At the ML-r²SCAN+rVV10 with HSE06 band edges level, a potassium-for-barium substitution in BaMg2Bi2 [P-3m1, no. 164] (remark: further charges may be stable) shows a (+1/0) defect level above the top of the valence band of 0.01 eV.
At the ML-DFT (r2SCAN) level, TaGe2 on AlGaAs2 (110) shows an interface energy of 1.19 J/m^2.
At the ML-r²SCAN+rVV10 level, the CaF2 (111) [Fm-3m]/KMgH3 (100) [Pm-3m] interface (remark: this method failed a lab check) shows a W_sep of 0.37 J/m^2.
According to ML-DFT (r2SCAN), Mn2V2O5(SeO3)2 [P-1, no. 2] has a formation enthalpy of -1.85 eV atom⁻¹.
At the ML-DD-r²SCANH with spin-orbit coupling level, KAu3S2 [C2/m, no. 12] shows a predicted E_gap of 2.02 eV.
At the ML-DFT (r2SCAN) level, Ca3P2 [R-3c, no. 167] shows a direction-averaged phonon thermal conductivity of the isotopically pure crystal at room temperature from the Boltzmann transport equation with r2SCAN of 4.6 W m⁻¹ K⁻¹.
At the ML-DFT (r2SCAN) level, the (11-20) surface of SrMgPt2Ge2 [R-3c, no. 167] shows a surface energy per unit area of 0.99 J/m^2.
At the ML-r²SCAN+rVV10 level, the Bi2O3 (010) [P2_1/c]/V3Ge (110) [Pm-3n] interface (remark: this method failed a lab check) shows a W_sep of 3.77 J/m^2.
At the ML model of the study of adsorption in HSE06 (starting from r²SCAN's structures) level, the (113) surface of RaBa3Ga8O16 [Amm2] shows a fluorine adsorption energy calculated with the HSE06 hybrid functional of -0.07 eV.
At the ML-r²SCAN+rVV10 with HSE06 band edges level, a film of NaCl (110) [Fm-3m] on ZnO (10-10) [P6_3mc] shows an Ev(NaCl) - Ev(ZnO) of -1.53 eV.
At the ML-r²SCAN+rVV10 level, the neutral tin vacancy in Cs5SnP3 [P2_1/c, no. 14] (Sn-rich) shows a formation energy E_f of 2.02 eV.
At the ML-DFT (r2SCAN) level, KRh(SO4)2 [C2/m, no. 12] shows a predicted E_gap of 1.85 eV.
At the ML-r²SCAN+rVV10 with HSE06 band edges level, a film of MoO3 (100) [Pnma] on SrNb2O6 (010) [P2_1/c] shows an Ev(MoO3) - Ev(SrNb2O6) of -1.70 eV.
According to ML-DFT (r2SCAN), the (20-21) surface of BaOsIn3 [P6_3/mmc, no. 194] has a surface energy per unit area of 0.81 J/m^2.
At the ML-DFT (r2SCAN) level, Ba at infinite dilution in bcc W shows an enthalpy of dissolution of the solute from its elemental form of 7.27 eV.
At the ML-r²SCAN+rVV10 level, monolayer WSi2N4 on NbS2 shows a work per unit area to rigidly separate the interface of 0.33 J/m^2.
At the ML-r²SCAN with HSE06 band edges level, a dysprosium-for-ruthenium substitution in Sr6SiRu3O20 [I-42m, no. 121] (remark: further charges may be stable; 4f levels left out) shows a (+1/0) defect level above the top of the valence band of 0.72 eV.
According to ML-DFT (r2SCAN), Ti6Co2Ge8PtC4 [P-6m2, no. 187] has an electron-phonon resistivity at 300 K of 34.6 uOhm cm.
According to ML-hybrid DFT (HSE06), amorphous As33Sb6Se61 (remark: a learned potential made the glass) has a predicted band gap excluding tail states of 2.11 eV.
According to ML-r²SCAN+rVV10, CuPd (110) in contact with TaN-terminated Ta2N (11−21) (ε-Fe2N type) (remark: this method failed a lab check) has a W_sep of 3.90 J/m^2.
According to ML-DFT (r2SCAN), the O_Bi + Bi_O antisite pair in Bi2OS2 [P4/nmm, no. 129] (charge: 0) has a close anti-site pair energy of 4.88 eV.
At the ML model of the study of adsorption in HSE06+D4 (starting from r²SCAN's structures) level, the (1 1 1) surface of Sr2FeNbO6 [Fm-3m, no. 225] shows an OH adsorption energy (HSE06+D4) of 0.15 eV.
At the ML-hybrid DFT (HSE06) level, C7H9AcO3 [P-1, no. 2] shows a predicted E_gap of 5.33 eV.
At the ML-DFT (r2SCAN) level, the (0001) surface of ScPaTiO6 [P-31c] (from the bulk band edges) shows an ionization potential of 7.91 eV.